Estimated by a model fitted to DFT

crystal  symmetry  system  theory  remark  result
β-Si3N4  -  O interstitial paired with substitutional Ag on the Si site at nearest-neighbour distance  ML-HSE06  shallow levels aren't counted  transition level for +1/0 relative to the VBM 0.11 eV
beta-Ga2O3  -  Ba on Ga's site next to interstitial Cu  estimated HSE06  shallow levels aren't counted  transition level above valence band (+1/0) 2.28 eV
rutile TiO2  -  Ba_Ti-Re_Ti pair  surrogate HSE06  shallow levels aren't counted  ε(+4/+3) − E_V 0.12 eV
zinc-blende CdTe  F-43m  W on the Cd sublattice next to one Cl atom in an interstitial position  ML-HSE06  shallow levels aren't counted  ε(0/-1) above the valence band maximum 1.26 eV
diamond cubic Si  Fd-3m  complex of interstitial Mn and Sb occupying one Si site at nearest-neighbour separation  surrogate HSE06  shallow levels aren't counted  +2/+1 level, VBM-referenced 0.66 eV
wurtzite GaN  -  first-neighbour pair formed by one La atom in place of a host Ga atom and a vacancy left by a missing Ga atom  ML-predicted HSE06  shallow levels aren't counted  location of ε(+2/+1) above the valence band edge 0.41 eV
4H-SiC  -  B_Si-Co_i pair  ML-HSE06  shallow levels aren't counted  thermodynamic +1/0 level above the valence band 1.38 eV
A-type La2O3  -  complex of one Zr atom in place of a host La atom and P occupying one La site at nearest-neighbour separation  estimated HSE06  shallow levels aren't counted  thermodynamic -2/-3 level above the valence band 4.75 eV